## NbVSe8 in P422
ML-r²SCAN results
formation enthalpy: -0.5 eV/atom

## BaAg2Bi2O6 in C2/m
ML-r²SCAN results
formation enthalpy: -1.1 eV/atom

## MnPdAs2 in Pmn2_1
ML-r²SCAN results
formation enthalpy: -0.4 eV/atom

## Ti3NbIn2 in I4mm
ML-r²SCAN results
formation enthalpy: -0.2 eV/atom

## Co2Zn2GeSb in R3m
ML-r²SCAN results
formation enthalpy: 0.0 eV/atom

## NbOAt3 in C2/m
ML-r²SCAN+rVV10 results
formation enthalpy: -1.1 eV/atom

## CaTeO4 in I4_1/amd
ML-r²SCAN results
formation enthalpy: -1.8 eV/atom

## ZrSnGe2 in I-42d
ML-r²SCANh results
formation enthalpy: -0.2 eV/atom

## Ba3Ag4Si4 in Immm
ML-r²SCAN results
formation enthalpy: -0.3 eV/atom

## Ag3GeS2 in Imm2
ML-PBEsol results
formation enthalpy: -0.1 eV/atom

## Sc5V in I-43m
ML-r²SCAN results
formation enthalpy: 0.1 eV/atom

## I2O3F3 in I2_13
ML-PBEsol results
formation enthalpy: -0.9 eV/atom